Rough figures, taken from calculations and perturbed at random

crystal & space group & system & theory & remark & result \\
\hline
Y2O3 & Ia-3 & Ga_Y-V_Y pair with charge -3, bixbyite & approximate r2SCAN & - & energy barrier for diffusion (excluding formation) (in all three dimensions) 2.68 eV \\
β-Si3N4 & - & single O interstitial adjacent to P occupying one Si site & approximate HSE06 & the host may rearrange around O_i(-2) & stabilization energy of the pair in P_Si(+1) + O_i(-2) → P_Si–O_i(-1) 1.85 eV \\
rutile GeO2 & - & 1NN complex of Sb on the Ge sublattice with an empty Ge lattice site & approximate HSE06 & the host may rearrange around Sb_Ge–v_Ge(0) & energy of the 0/-2 transition above the valence band top 1.31 eV \\
3C-SiC & F-43m & Al_Si-O_C pair & approximate HSE06 & - & equilibrium binding energy at the conduction band's bottom 1.66 eV \\
corundum (Al2O3) & - & C on O's site next to Zn on Al's site & approximate HSE06 & - & energy gain upon C_O(+2) + Zn_Al(-1) → C_O–Zn_Al(+1) 1.12 eV \\
baddeleyite-type HfO2 & - & complex of Y replacing a Hf atom and a Li_i interstitial & approximate HSE06 & some electrons of Y_Hf–Li_i(-2) may be the host's own & ε(0/-2) − E_V 5.34 eV \\
crystalline InGaZnO4, with Ga and Zn ordered in rows & - & substitutional Li on the Zn sublattice paired with a H atom at an interstitial site & approximate HSE06 & - & thermodynamic charge transition level (+1/0) from the valence band 0.26 eV \\
bixbyite Sc2O3 & - & Ga_Sc–V_Sc pair carrying total charge -3 & approximate r2SCAN & - & long-range migration barrier (in all three dimensions) 2.57 eV \\